BaCuBiSbO₆ (space group #146) was studied in ML-r2SCAN, where its static k value equals 24.8. Mg2Pd6Be (space group Fm-3m) was studied in ML-r2SCAN, where its incompressibility equals 141 GPa. Within ML-r2SCAN, the (101̄) face of Sr₄MnSn₅O₁₆ (space group #12) (from the bulk band edges) is found to have an ionisation energy of 6.17 eV. Within ML-r2SCAN+rVV10, monolayer SnO on a TaN(100) electrode is found to have a rigid work of separation of 1.64 J m⁻². Cs3Rb2Mg5As5O20 (space group P21) was studied in ML-r2SCAN, quasi-harmonic to first order, where its mean linear thermal expansion coefficient at 300 K from r2SCAN equals 13.4 ppm/°C. (Ga₂O₃)₀.₃₃₈(SnO₂)₀.₆₂₁(Al₂O₃)₀.₀₄₁ glass was studied in ML-r2SCAN+rVV10 (remark: a learned potential made the glass), where its mass density (ρ) equals 5.90 g/cm^3. Ba₃In₂Sb₄ (space group #15) was studied in ML-HSE06, where its predicted band-gap energy equals 0.90 eV. Within ML-r2SCAN, non-crystalline Ni₆₁Ta₂₆B₁₃ (remark: a learned potential made the glass; the modulus is about 15% above a fully relaxed glass's) is found to have a modulus of elasticity of 158 GPa. Within an ML model of the study of a defect (r2SCAN, against HSE06's band edges, with one trapped carrier's self-interaction removed), the point defect Sc_{Ge} in MgIn₂GeN₄ (space group #121) (remark: further charges may be stable) is found to have a defect formation energy (DFE) with E_F at the center of the band gap, under defect-favoring growth conditions of 1.92 eV. a Co(0001)/diamond-type C(001) stack was studied in ML-r2SCAN+rVV10 with HSE06 band edges, where its n-type Schottky barrier equals 4.37 eV. Within ML-HSE06 + SOC, ZnSeTe (Te fraction 0.0625)/InAlP (In fraction 0.3125), pseudomorphic on Zn₀.₅Mg₀.₅S(001) (remark: this method failed a lab check) is found to have a VBO (ZnSe₀.₉₃₇₅Te₀.₀₆₂₅ relative to In₀.₃₁₂₅Al₀.₆₈₇₅P) of 0.08 eV. Within ML-r2SCAN, H-terminated diamond(001) covered by NbRh₃ is found to have an interface energy per unit area of 2.65 J m⁻².